# Learned estimates of DFT results for possibly hypothetical materials

When W<sub>2</sub>VNb<sub>10</sub>Ta<sub>3</sub> [P2/c] is calculated with ML-r²SCAN, the elastic constant (C12) is 153 GPa.
When Zn<sub>5</sub>Ni<sub>4</sub>Pt [P4/mmm] is calculated with ML-r²SCAN, the elastic constant (C12) is 116 GPa.
We ran ML-r²SCAN on GaAl<sub>3</sub>Mg<sub>2</sub> [R-3m] and found that its elastic constant (C12) is 48 GPa.
We ran ML-r2SCAN+rVV10 and r2SCAN on ZnAs<sub>2</sub>Se<sub>2</sub>S<sub>2</sub> [C2] and found that its elastic constant (C12) is 16 GPa.
We ran ML-r²SCAN on SnScO [P4/nmm] and found that its elastic constant (C12) is 82 GPa.
We ran ML-r²SCAN on MoWFe [C2/m] and found that its elastic constant (C12) is 177 GPa.
When Ir<sub>4</sub>NaBa<sub>3</sub> [P4/mmm] is calculated with ML-r²SCAN, the elastic constant (C12) is 33 GPa.
When As<sub>3</sub>TeS<sub>3</sub> [I-43m] is calculated with ML-r2SCAN+rVV10, the elastic constant (C12) is 10 GPa.
We ran ML-r²SCAN on yttrium oxysulfide (Y<sub>2</sub>O<sub>2</sub>S) [P-3m1] and found that its elastic constant (C12) is 89 GPa.
When Mg<sub>3</sub>Ba<sub>8</sub>F<sub>24</sub> [P1] is calculated with ML-r²SCAN, the elastic constant (C12) is 41 GPa.
We ran ML-r2SCAN+rVV10 on SrCaMgAs2 [Cmc21] and found that its elastic constant (C12) is 34 GPa.
When Y8Sn5C [I-4] is calculated with ML-r²SCAN, the elastic constant (C12) is 32 GPa.